Sc2Sb contact on 4H-SiC(000-1)
functional: ML-r2SCAN
interface energy per unit area: 1.19 J/m2

Pt7Cu contact on AlGaN2(000-1)
functional: ML-r2SCAN
interface energy per unit area: 0.68 J/m2

ScAs contact on 6H-SiC(0001)
functional: ML-r2SCAN
interface energy per unit area: 2.04 J/m2

LaRu2 contact on InP(100)
functional: ML-r2SCAN
interface energy per unit area: -1.76 J/m2

Re2P contact on Si(111)
functional: ML-r2SCAN
interface energy per unit area: 1.14 J/m2

CaPb3 on ZnO(10-10)
functional: ML-r2SCAN
interface energy per unit area: -1.08 J/m2

NbNi3 contact on AlP(110)
functional: ML-r2SCAN
interface energy per unit area: 0.89 J/m2

Zr3Si2 contact on CdSe(000-1)
functional: ML-r2SCAN
interface energy per unit area: -0.36 J/m2

CaAu5 contact on N-terminated diamond(111)
functional: ML-r2SCAN
interface energy per unit area: 3.92 J/m2

PdGa5 contact on BeTe(001)
functional: ML-r2SCAN
interface energy per unit area: 0.36 J/m2

Rh on β-Ga2O3(100)
functional: ML-r2SCAN
interface energy per unit area: 2.51 J/m2

Rh2Ge contact on InAs(100)
functional: ML-r2SCAN
interface energy per unit area: 0.77 J/m2

Hf contact on 4H-SiC(000-1)
functional: ML-r2SCAN
interface energy per unit area: -0.47 J/m2

ZrNi on Si(110)
functional: ML-r2SCAN
interface energy per unit area: -0.32 J/m2

Ta2B contact on GaP(100)
functional: ML-r2SCAN
interface energy per unit area: 1.02 J/m2

RhSb contact on AlGaAs2(001)
functional: ML-r2SCAN
interface energy per unit area: 0.87 J/m2